Neural-network predictions for real and hypothetical materials:

compound, space group, case, method, remark, result
Cd4Ge2K4O6SSe3, P-1, -, ML-r²SCAN, -, modulus of elasticity in shear 13 GPa
Ir (110)/monolayer antimonene, -, -, ML-r2SCAN+rVV10, -, unrelaxed work of separation W_sep 3.7 J/m^2
CsO3Sb, Immm, -, ML-r²SCAN, -, hole effective mass mh* 4 m_0
amorphous Pb55Nb22Hf19Bi4 oxide, -, -, ML-r2SCAN with HSE06's shift, a learned potential made the glass; this method failed a lab check, predicted Tauc gap 3.3 eV
Hf5Sc5AlSi6B, P63/mcm, -, ML-r²SCAN, without LO-TO splitting, highest optical phonon frequency at Γ 542 cm⁻¹
P63/mmc AgCoO2(0001) on R-3m B6As(0001), -, -, ML-r2SCAN+rVV10 with HSE06 band edges, -, hole barrier from AgCoO2 into B6As 0.5 eV
amorphous B60Zn21Al19 oxide, -, -, ML-r2SCAN+rVV10, a learned potential made the glass, modulus of elasticity 62 GPa
C4Dy2Fe, Ibam, (1 0 1) slab, ML-r²SCAN, -, H adsorption energy (r2SCAN) -0.8 eV
Mo3O10Sr, P2_1/c, -, ML-HSE06, -, high-frequency dielectric constant ε∞ 4.1
MoNi3/6H-SiC (0001) stack, -, -, ML-r2SCAN with HSE06 band edges, this method failed a lab check, n-SBH 1.3 eV
Ag2HgSe4Si, Pmn2_1, "Li on the Hg site, growth conditions most conducive to defect formation", ML-r2SCAN with HSE06 band edges, further charges may be stable, formation energy for EF in the middle of the band gap 0.1 eV
CCd2N4Ti, C2/c, -, ML-r2SCAN+rVV10, -, formation energy from the elements -0.4 eV/atom